Estimates, from a fitted model

Columns: ML-estimated modulus of compression [GPa]; ML-estimated enthalpy of formation ΔH_f [eV/atom]; ML-estimated volume per atom [Å^3]; ML-estimated Debye temperature [K]; ML-estimated highest optical mode frequency [cm^-1]
P₄Sn₃, 47.1, -0.15, 22.5, 287, 340
C₂Ce₂Dy₂O₁₁, 125, -3.1, 12.52, 389, 1500
Br₆H₄Sn, 9.7, -0.53, 24.2, 123, 1700
NaMnO₄ (sodium permanganate), 24.3, -1.4, 14.11, 287, 930
Be₀.₂₆Mg₀.₇₄O, 165, -3.1, 8.80, 932, 720
Cr₅Ni₃, 180, -0.01, 11.79, 470, 310
Ba₀.₈₅Na₀.₁₅Al₄, 54, -0.23, 23.1, 357, 350
Cu₄ZnZr, 134, -0.20, 13.72, 358, 290
Y₀.₀₆Tm₀.₉₄N₀.₉₂₇, 184, -2.0, 14.00, 482, 410
BeCa₂F₆, 71, -4.0, 12.35, 453, 710
Mg₀.₂₉Fe₀.₇₁O, 153, -1.9, 9.91, 555, 490
Ag₂Mo₃Se₂, 68, -0.24, 19.04, 196, 310
BrCHg₂Mn₂, 42.9, -0.22, 19.49, 173, 680
Au₀.₄₇Pd₀.₅₃Te₂, 53, -0.19, 25.6, 186, 180
FeS₃ (iron trisulfide), 79, -0.44, 16.16, 491, 500
BaFe₂Os₉, 232, 0.12, 15.77, 285, 280
B₉Fe₃Na₄S₁₀, 44.8, -0.66, 16.00, 393, 910
Ni₄Sb₅.₈Sn₆.₂, 87, -0.23, 22.5, 256, 210
CHf₄N₆Pr₂, 197, -1.7, 13.21, 451, 770
Zn6CuTe3Se4, 55, -0.66, 24.3, 240, 230
CSbTi₂, 148, -0.8, 15.07, 440, 600
K₂OsO₄ (potassium osmate), 54, -1.6, 15.51, 290, 770
MnPt₂, 202, -0.41, 14.75, 296, 210
B₂O₄P, 41.9, -2.4, 11.15, 520, 1400